# Neural-network predictions for possibly hypothetical materials

- Mg7HfTi6O21 (R3, rhombohedral): ML-r2SCAN static relative permittivity 23.0
- AgCoF3 (R-3c, rhombohedral): ML-HSE06 ion-clamped dielectric constant 2.74
- a-SiO2/a-HfO2 interface with Tl–La oxide interlayer (cation ratio 75:25): ML-r2SCAN (remark: a learned potential made the glass; this method failed a lab check; the HfO2 is largely crystalline) threshold-voltage change (ΔV_TH) -1.061 V
- FeCoNi17Ir3(332) surface (P4/nbm, tetragonal): ML-r2SCAN work function 5.04 eV
- ZrRh3/ZnO(000-1) interface: ML-r2SCAN with HSE06 band edges (remark: this method failed a lab check) barrier height Φ_Bn 0.01 eV
- V(110)/spinel-structured MgAl2O4(001): ML-r2SCAN+rVV10 with HSE06 band edges barrier height Φ_Bn 2.41 eV
- Nd4Cu2O7 (Fm-3m), at 300 K: ML-r2SCAN+U isotope-pure lattice thermal conductivity (LTC) 2.69 W/mK
- Al2Ge7Se (Pm, monoclinic): ML-r2SCAN+rVV10 bulk modulus B 69 GPa
- LaGaP3 (P21/c, monoclinic), phosphorus-site germanium: ML-HSE06 (remark: further charges may be stable) (0/+1) charge transition level above the VBM 0.10 eV
- Cu8Mg4Sn4PTe15 (Cm, monoclinic): ML-HSEsol predicted E_g 0.00 eV
- amorphous As64Zr36 oxide: ML-r2SCAN+rVV10 (remark: a learned potential made the glass) E 64 GPa
- F-43m InP(100) on Fd-3m Ge(100): ML-r2SCAN+rVV10 with HSE06 band edges VBO (InP relative to Ge) -0.98 eV
- Cs4CeFeAg2Cl12 (R3m): ML-r2SCAN+U+rVV10 m_h* 1.66 mₑ
- YInTe3 (R3m): ML-HSE06 + spin-orbit coupling electron effective mass m* 0.30 mₑ
- NaI(100)/BaS3(100) heterointerface, lattice match 2: ML-r2SCAN+rVV10 with HSE06 band edges VBO (NaI relative to BaS3) -0.61 eV
- Ni0.33Fe0.33Al0.23Ge0.11 glass: ML-r2SCAN (remark: a learned potential made the glass) formation energy E_f -0.18 eV per atom
- HgZnSn2P4 (I-4, tetragonal): ML-r2SCAN and r2SCAN+rVV10 ion-clamped dielectric constant 12.3
- Pt4InGe3 (Cmc21, orthorhombic): ML-r2SCAN bulk modulus B 151 GPa
- GdScO3(001) with a PrScO3(100) overlayer: ML-r2SCAN+rVV10 (remark: this method failed a lab check) work of separation (WoS) 3.18 J m⁻²
- LiZr (P-6m2, hexagonal): ML-r2SCAN bulk modulus B 50.7 GPa
- Zn(0001)/B-type pentoxide-structured Ta2O5(110): ML-r2SCAN+rVV10 with HSE06 band edges barrier height Φ_Bn 1.60 eV
- P4/nmm SnO(001) on R-3c Fe2O3(01-12): ML-r2SCAN+rVV10 with HSE06 band edges VBO (SnO relative to Fe2O3) 1.89 eV
- VAlSn (P-62m, hexagonal): ML-r2SCAN G 48.7 GPa
- CaMnSO6(2-1-12) surface (P312, trigonal), from the bulk band edges: ML-HSE06 valence band maximum below the vacuum level 8.38 eV
- AuGaS2 (P1, triclinic): ML-r2SCAN and r2SCAN+rVV10 static relative permittivity 9.3
- K3Ba2UTe6 (C2/m, monoclinic): ML-HSE06 predicted E_g 1.50 eV
- Ti3Lu on an amorphous HfO2 substrate, with 2 O/nm² at the interface: ML-r2SCAN (remark: a learned potential made the glass) unrelaxed work of separation 4.18 J m⁻²
- Mn2O(VO4)2 (I4mm, tetragonal): ML-r2SCAN+U electron effective mass m* 1.16 mₑ
- amorphous Ge0.45Se0.3Te0.25: ML-r2SCAN+rVV10 (remark: a learned potential made the glass) E 26.3 GPa
- La2InP7N14 (I-42m, tetragonal): ML-r2SCAN m_h* 2.51 mₑ
- In0.125Al0.125Ga0.75As0.4375Sb0.5625/In0.0625Al0.1875Ga0.75As0.25Sb0.75 heterojunction, (001) orientation, at the in-plane lattice constant of In0.75Al0.25As: ML-HSE06 + spin-orbit coupling (remark: this method failed a lab check) CBO (In0.0625Al0.1875Ga0.75As0.25Sb0.75 relative to In0.125Al0.125Ga0.75As0.4375Sb0.5625) 0.20 eV
- BL ZrGeTe4: ML-r2SCAN+rVV10 (remark: this method failed a lab check) reversible work of separation per unit interface area 0.347 J m⁻²